According to ML-r2SCAN, La6CrGe2S14 [P1] has an electronic permittivity by r2SCAN of 6.67.

According to ML-HSE06, rhombohedral Fe₃Ce₇O₁₃I [R3c] has an electronic permittivity of 5.05.

According to ML-HSE06, SrIn4S7 [Cm] has an electronic permittivity of 5.30.

According to ML-HSE06, orthorhombic AgSbTeO₆ [Imma] has an electronic permittivity of 3.85.

According to ML-HSE06, monoclinic NaInF₃ [C2/m] has an electronic permittivity of 2.42.

At the ML-HSE06 level, tetragonal RbLaCu₂F₈ [I422] shows an electronic permittivity of 2.25.

At the ML-HSE06 level, monoclinic MgNiFe₂O₆ [C2/c] shows an electronic permittivity of 6.26.

At the ML-r2SCAN level, AgSrZrNbO6 [R3] shows an electronic permittivity by r2SCAN of 5.16.

At the ML-HSE06 level, tetragonal ZnHgCd₂Se₄ [I4̄2m] shows an electronic permittivity of 6.88.

According to ML-r2SCAN, Cd2TiGeO6 [P21/c] has an electronic permittivity by r2SCAN of 5.45.

At the ML-HSE06 level, TlFeMo2O8 [Pnma] shows an electronic permittivity of 3.82.

According to ML-r2SCAN, monoclinic Li₄Sr₃Si₂N₆ [C2/m] has an electronic permittivity by r2SCAN of 4.77.

According to ML-r2SCANh, monoclinic K₄CsNb₅O₁₅ [Pm] has an electronic permittivity of 4.44.

According to ML-HSE06, triclinic La₇CrNb₂₄O₇₂ [P1] has an electronic permittivity of 4.46.

According to ML-r2SCAN, rhombohedral FrCs₃Cd₄Ga₄F₂₄ [R3] has an electronic permittivity by r2SCAN of 2.27.

At the ML-HSE06 level, orthorhombic K₆SeS₂ [Immm] shows an electronic permittivity of 2.97.

At the ML-r2SCANh level, cubic Ra₂NpAmO₆ [Fm3̄m] shows an electronic permittivity of 4.57.

At the ML-r2SCAN level, Sb2O3 [P21] shows an electronic permittivity by r2SCAN of 4.52.

At the ML-HSE06 level, triclinic ZnSb₂F₁₂ (zinc hexafluoroantimonate) [P1̄] shows an electronic permittivity of 2.16.

According to ML-r2SCAN, orthorhombic K₂Ca₂Al(PO₄)₃ [Iba2] has an electronic permittivity of 2.59.

At the ML-r2SCAN+U level, tetragonal Ba₃ZnO₄ [I4/mcm] shows an electronic permittivity of 4.10.

According to ML-HSE06, monoclinic KNdSiTe₄ [P2₁] has an electronic permittivity of 6.28.

According to ML-r2SCAN, Rb2PbO2 [P-1] has an electronic permittivity by r2SCAN of 3.52.

According to ML-r2SCAN, orthorhombic Si₂ON₂ (disilicon dinitride oxide) [Imm2] has an electronic permittivity by r2SCAN of 3.25.

According to ML-HSE06, tetragonal Y₂Ti₃Nb₂PoO₁₆ [I4̄2d] has an electronic permittivity of 5.15.

According to ML-HSE06, on the structure from r2SCANh, K2TeS4 [C2/m] has an electronic permittivity in HSE06 of 5.36.

At the ML-HSE06, on the structure from r2SCAN level, Li2BeSnSe4 [I-4] shows an electronic permittivity of 5.33.

According to ML-r2SCAN, triclinic K₇LiPb₈O₁₂ [P1] has an electronic permittivity by r2SCAN of 4.38.

At the ML-HSE06 level, Sr3Ta3SiW3O20 [P1] shows an electronic permittivity of 4.41.

According to ML-HSE06, nickel orthoborate kotoite has an electronic permittivity of 3.56.

At the ML-HSE06 level, tetragonal InGa₂As₃ [I4̄2d] shows an electronic permittivity of 11.1.

At the ML-r2SCAN+U and HSE06 level, tetragonal Ba₆FeBi₃Mo₂O₁₈ [P42₁2] shows an electronic permittivity of 5.21.